Predictions of a model fitted to DFT for real and hypothetical materials (not first-principles results).

Calculations on the Fe impurity in HCP Co at T = 600 K with ML-r²SCAN yield a free energy of segregation to grain boundaries of -0.13 eV.